Estimated by a model fitted to DFT

{"compound": "F-43m AlP(100) on Cmc21 Y3GaO6(110)", "method": "surrogate r2SCAN+rVV10", "W_sep [J/m^2]": 1.57}
{"compound": "Cmcm InVO4(010) on P-6c2 BaTiSi3O9(0001)", "method": "surrogate r2SCAN+rVV10", "W_sep [J/m^2]": 1.9}
{"compound": "P-62m Pt2Ge (10-11) on top of Pn-3m SiC2N4 (100)", "method": "surrogate r2SCAN+rVV10", "remark": "this method failed a lab check: work of separation", "W_sep [J/m^2]": 0.91}
{"compound": "Pbcn Mo2C (101) on top of Fdd2 Sr3P4 (010)", "method": "surrogate r2SCAN+rVV10", "remark": "this method failed a lab check: work of separation", "W_sep [J/m^2]": 2.42}
{"compound": "P6_3/mmc Ta2AlC (0001) on top of P6/mmm MgB2 (10-11)", "method": "surrogate r2SCAN+rVV10", "W_sep [J/m^2]": 4.2}
{"compound": "P6_3/mmc Pt2Si3 (0001) on top of I4/mcm Ta5Ge3 (110)", "method": "surrogate r2SCAN+rVV10", "W_sep [J/m^2]": 3.72}
{"compound": "Fm-3m YSe (100) on top of R-3m MoB2 (10-11)", "method": "surrogate r2SCAN+rVV10", "W_sep [J/m^2]": 2.45}
{"compound": "P63/mmc Ho(10-10) on P4/nmm BaZrN2(001)", "method": "surrogate r2SCAN+rVV10", "remark": "this method failed a lab check: work of separation", "W_sep [J/m^2]": 1.34}
{"compound": "P4/mbm Nb3B2 (100) on top of Fm-3m Au (111)", "method": "surrogate r2SCAN+rVV10", "W_sep [J/m^2]": 3.3}
{"compound": "Pm-3m VTc (100) on top of C2/m Ga4GeO8 (20-1)", "method": "surrogate r2SCAN+rVV10", "remark": "this method failed a lab check: work of separation", "W_sep [J/m^2]": 1.51}
{"compound": "P2_13 CoSi (111) on top of P4/mmm FePd (101)", "method": "surrogate r2SCAN+rVV10", "W_sep [J/m^2]": 3.42}
{"compound": "Cmcm TaB (111) on top of P4_2/mnm RuO2 (110)", "method": "surrogate r2SCAN+rVV10", "W_sep [J/m^2]": 3.68}
{"compound": "R-3m Bi4Se3 (0001) on top of P-3m1 Ti2O (01-11)", "method": "surrogate r2SCAN+rVV10", "W_sep [J/m^2]": 2}
{"compound": "Pm-3m Ti3AlC (100) on top of Cmcm ZrSi2 (010)", "method": "surrogate r2SCAN+rVV10", "W_sep [J/m^2]": 4.1}
{"compound": "Fm-3m TbAs (100) on top of Fm-3m HoS (100)", "method": "surrogate r2SCAN+rVV10", "W_sep [J/m^2]": 0.95}
{"compound": "I4/mcm CuAl2 (211) on top of I-42d ZnSnSb2 (110)", "method": "surrogate r2SCAN+rVV10", "remark": "this method failed a lab check: work of separation", "W_sep [J/m^2]": 1.25}